Compound & Functional & Electron injection barrier [eV] \\
\hline
Ga$_2$O$_3$(100) (β-gallia type) with a Ru(0001) overlayer & ML-r2SCAN+rVV10 with HSE06 band edges & 0.56 \\
lithium niobate-structured LiNbO$_3$(11$\bar{2}$0) with a Cu(001) overlayer & ML-r2SCAN+rVV10 with HSE06 band edges & 0.78 \\
orthorhombic perovskite-structured NaTaO$_3$(120) with a NiAl(110) overlayer & ML-r2SCAN+rVV10 with HSE06 band edges & 0.03 \\
rhombohedral perovskite-structured LaAlO$_3$(10$\bar{1}$4) with an Al$_3$Sc(111) overlayer & ML-r2SCAN+rVV10 with HSE06 band edges & 1.11 \\
Ca-ended orthorhombic perovskite-structured CaTiO$_3$(010) with a W(110) overlayer & ML-r2SCAN+rVV10 with HSE06 band edges & 0.26 \\
X2 oxyorthosilicate-structured Y$_2$SiO$_5$(001) with an Al(111) overlayer & ML-r2SCAN+rVV10 with HSE06 band edges & 2.38 \\
rock salt-structured KBr(110) with a Ni(111) overlayer & ML-r2SCAN+rVV10 with HSE06 band edges & 2.10 \\
B-type pentoxide-structured Ta$_2$O$_5$(111) with an Ir(001) overlayer & ML-r2SCAN+rVV10 with HSE06 band edges & 1.56 \\
orthorhombic perovskite-structured CaSnO$_3$(001) with a Pd(001) overlayer & ML-r2SCAN+rVV10 with HSE06 band edges & 1.25 \\
GeO$_2$(0001) (quartz type) with an Au(001) overlayer & ML-r2SCAN+rVV10 with HSE06 band edges & 0.61 \\
rutile-structured MgF$_2$(101) with a Zr(0001) overlayer & ML-r2SCAN+rVV10 with HSE06 band edges & 2.49 \\
thortveitite-structured Sc$_2$Si$_2$O$_7$(111) with a Ga(010) overlayer & ML-r2SCAN+rVV10 with HSE06 band edges & 2.12 \\
La(001) on Al2O3(11−20) (corundum structure) & ML-r2SCAN+rVV10 with HSE06 band edges & 2.50 \\
rock salt-structured KCl(110) with a Pd(111) overlayer & ML-r2SCAN+rVV10 with HSE06 band edges & 3.06 \\
fluorite-structured CeO$_2$(110) with a Pt(001) overlayer & ML-r2SCAN+rVV10 with HSE06 band edges & 1.08 \\
rock salt-structured LiF(001) with a K(110) overlayer & ML-r2SCAN+rVV10 with HSE06 band edges & 4.22 \\
rock salt-structured KCl(001) with a Be(0001) overlayer & ML-r2SCAN+rVV10 with HSE06 band edges & 4.44 \\
paratellurite-structured TeO$_2$(101) with a Cu(111) overlayer & ML-r2SCAN+rVV10 with HSE06 band edges & 1.52 \\
bixbyite-structured Sc$_2$O$_3$(110) with a Ca(111) overlayer & ML-r2SCAN+rVV10 with HSE06 band edges & 1.06 \\
orthorhombic perovskite-structured LaScO$_3$(001) with an Al(001) overlayer & ML-r2SCAN+rVV10 with HSE06 band edges & 1.67 \\
rock salt-structured KCl(110) with a Sr(111) overlayer & ML-r2SCAN+rVV10 with HSE06 band edges & 0.96 \\
matlockite-structured BiOCl(001) with an In(101) overlayer & ML-r2SCAN+rVV10 with HSE06 band edges & -0.19 \\
W(110) on KCl(110) (rock salt structure) & ML-r2SCAN+rVV10 with HSE06 band edges & 2.09 \\
thortveitite-structured Y$_2$Si$_2$O$_7$(110) with a Cu(001) overlayer & ML-r2SCAN+rVV10 with HSE06 band edges & 2.38 \\